Estimates from a network trained on simulations for known or invented materials

Compound & Space group & Case & Method & Remark & Formation energy E$_{f}$ of the defect with charge -1 for a Fermi level at the top of the valence band [eV] \\
\hline
Sr$_{2}$Si & Pnma, #62 & Ni replacing Si ($\mathrm{Ni_{Si}}$), in the growth that favours it most & ML-r2SCAN with HSE06 band edges & further charges may be stable & 1.8 \\
Ga$_{2}$SbSe$_{4}$ & P4/nnc, #126 & F replacing Se ($\mathrm{F_{Se}}$), in the growth that favours it most & ML-r2SCAN+rVV10 with HSE06 band edges & further charges may be stable & 3.0 \\